BaHf0.5Ti0.5O3/BaSnO3 on Ba0.5Sr0.5HfO3(001) | an ML model of a dielectric-dependent hybrid+SOC (remark: this method failed a lab check) | conduction-band offset (second layer minus the first layer): -1.54 eV
interface of In₀.₁₂₅Al₀.₄₃₇₅Ga₀.₄₃₇₅As with In₀.₁₈₇₅Al₀.₈₁₂₅As₀.₅Sb₀.₅, coherently strained to (001)-oriented In₀.₂₅Ga₀.₇₅As | ML-HSE06+SOC (remark: this method failed a lab check) | conduction-band offset (second layer minus the first layer): 0.06 eV
interface of β-Al₀.₇₅Ga₁.₂₅O₃ with β-Al₁.₅Ga₀.₅O₃, coherently strained to (010)-oriented β-Al₀.₅Ga₁.₅O₃ | an ML model of a dielectric-dependent hybrid+SOC (remark: this method failed a lab check) | conduction-band offset (second layer minus the first layer): 0.72 eV
monolayer HfSe2 on NbS2 | ML-r²SCAN+rVV10 | unrelaxed work of separation W_sep: 0.27 J/m^2
MgCl₂(0001) [P3̄m1]/Ti₃O(0001) [P3̄1c] interface | ML-r²SCAN+rVV10 (remark: this method failed a lab check) | work of interfacial separation: 0.60 J/m^2
Sr₂Au₂Ga in C2/m | ML-DFT-r2SCAN | bulk modulus B: 46.2 GPa
P4/nmm ZrS(001) on I41/amd HfSiO4(101) | ML-r²SCAN+rVV10 with HSE06 band edges (remark: this method failed a lab check) | electron barrier height: 3.50 eV
CrP₄O₁₂ in P2₁ | ML-r²SCAN+U, with HSE06's ε∞ | static dielectric constant ε_0: 8.0
interface of AlN with Cd₀.₁₈₇₅Zn₀.₈₁₂₅O, coherently strained to (0001)-oriented GaN | ML-HSE06+SOC (remark: this method failed a lab check) | valence-band offset (first layer minus the second layer): -0.68 eV
amorphous P0.7Hf0.3O2.35 on 4H-SiC | ML-r²SCAN with hybrid band edges (remark: a learned potential made the glass; this method failed a lab check) | conduction-band offset (insulator minus the semiconductor): 3.55 eV
amorphous S oxynitride with 12% N | an ML model of a learned potential | density ρ: 2.97 g/cc
Y₂AgAuS₄ in P6̄m2 | ML-r²SCAN+rVV10 | effective mass of holes: 0.97 m_0
CrSn3(SbO4)6 in R3 | ML-DFT-r2SCAN | shear modulus of elasticity: 69 GPa
Mg₆MnSn₂ in P6̄2m | ML-DFT-r2SCAN | shear modulus of elasticity: 25.0 GPa
Sr2Ge5N8 in Cc, (100) surface | ML-DFT-r2SCAN | E_surf: 1.52 J/m^2
4H-SiC(0001) covered by NbRh | ML-DFT-r2SCAN | γ_int: 0.72 J/m^2
Sc₀.₇Ca₀.₃O₁.₃₅/GaN | ML-r²SCAN with hybrid band edges (remark: a learned potential made the glass; this method failed a lab check) | conduction-band offset (insulator minus the semiconductor): 1.73 eV
NiAl(110)/YF₃(001) | ML-r²SCAN+rVV10 (remark: this method failed a lab check) | work of separation (WoS): 0.69 J/m^2
Sb₃SiI₆ in R3 | ML-DFT-r2SCAN | formation energy from the elements: -0.22 eV per atom
interface of KTaO₃ with SrGeO₃, coherently strained to (001)-oriented KTaO₃ | an ML model of a dielectric-dependent hybrid+SOC (remark: this method failed a lab check) | valence-band offset (first layer minus the second layer): -0.43 eV
Ca6TiO8 in Fm-3m, interstitial Ti, in the growth that favours it most | ML-r²SCAN with HSE06 band edges (remark: further charges may be stable) | E_form (E_F at midgap): -2.72 eV
K₂NaAlP₂ in Ibam, (010)-oriented surface | ML-DFT-r2SCAN | IP: 1.81 eV
Fe₃LaO₆ in Pnma | ML-r²SCAN+U | shear modulus of elasticity: 75 GPa
Fd-3m LiZn(111) on Ia-3 In2O3(110) | ML-r²SCAN+rVV10 with HSE06 band edges (remark: this method failed a lab check) | electron barrier height: -0.29 eV